Learned estimates of DFT results for real and hypothetical materials (not simulated directly)

1. amorphous Ta0.5Ge0.36Y0.14O1.25N0.62: ML-r²SCAN (remark: a learned potential made the glass) formation energy -2.11 eV/atom
2. GaMoPd6RhTa3 (P4/mmm, no. 123): ML-r²SCAN ħω_p 4.32 eV